Estimates for ideal, clean interfaces

compound & method & remark & result \\
\hline
AlTi$_4$N$_3$ (0001)/Tm (10$\bar{1}$0) stack & surrogate r2SCAN+rVV10 & - & work per unit area to separate the interface into two free surfaces 3.16 J m-2 \\
Fm-3m Co2MnSi(111) on Fm-3m Al(100) & surrogate r2SCAN+rVV10 & - & work per unit area to separate the interface into two free surfaces 4.2 J m-2 \\
MoSi$_2$ (001)/Zr$_3$GeO$_8$ (001) stack & surrogate r2SCAN+rVV10 & this method failed a lab check: work of separation & work per unit area to separate the interface into two free surfaces 2.21 J m-2 \\
Po (100)/Mg (0001) stack & surrogate r2SCAN+rVV10 & - & work per unit area to separate the interface into two free surfaces 0.9 J m-2 \\
Ru (0001)/V$_3$B$_4$ (001) stack & surrogate r2SCAN+rVV10 & - & work per unit area to separate the interface into two free surfaces 5.27 J m-2 \\
TaNi$_2$ (110)/cubic ZnS (100) stack & surrogate r2SCAN+rVV10 & this method failed a lab check: work of separation & work per unit area to separate the interface into two free surfaces 2.36 J m-2 \\
NbSi$_2$ (11$\bar{2}$1)–Sn (100) interface & surrogate r2SCAN+rVV10 & this method has passed no lab check, and failed one on pairs that react & reversible work per unit area to separate the interface into two free surfaces 1.76 J m-2 \\
HfH$_2$ (101)/NaMgF$_3$ (010) stack & surrogate r2SCAN+rVV10 & this method failed a lab check: work of separation & work per unit area to separate the interface into two free surfaces 0.69 J m-2 \\
hexagonal Si$_3$N$_4$ (0001)/RbLaO$_2$ (0001) stack & surrogate r2SCAN+rVV10 & - & work per unit area to separate the interface into two free surfaces 0.87 J m-2 \\
CaF$_2$ (111)/BAs (111)B stack & surrogate r2SCAN+rVV10 & - & work per unit area to separate the interface into two free surfaces 0.87 J m-2 \\
LaRh$_2$ (110)/LaTaO$_4$ (001) stack & surrogate r2SCAN+rVV10 & this method failed a lab check: work of separation & work per unit area to separate the interface into two free surfaces 1.6 J m-2 \\
I-42d AgAlTe2(101) on R-3c InF3(01-12) & surrogate r2SCAN+rVV10 & - & work per unit area to separate the interface into two free surfaces 1.06 J m-2 \\
ThSe (100)/KNO$_3$ (11$\bar{2}$0) stack & surrogate r2SCAN+rVV10 & this method failed a lab check: work of separation & work per unit area to separate the interface into two free surfaces 1.09 J m-2 \\
hexagonal La (0001)/TbZn (111) stack & surrogate r2SCAN+rVV10 & - & work per unit area to separate the interface into two free surfaces 2.13 J m-2 \\
Ni$_2$Si (001)/CdAs$_2$O$_6$ (10$\bar{1}$0) stack & surrogate r2SCAN+rVV10 & this method failed a lab check: work of separation & work per unit area to separate the interface into two free surfaces 3.08 J m-2 \\
ZnSnF$_6$ (01$\bar{1}$2)/CuGaS$_2$ (103) stack & surrogate r2SCAN+rVV10 & - & work per unit area to separate the interface into two free surfaces 0.42 J m-2 \\